Estimates, from a fitted model

Sample: CsCBr0.05S0.95N. Known ML-estimated Debye characteristic temperature: 113 K.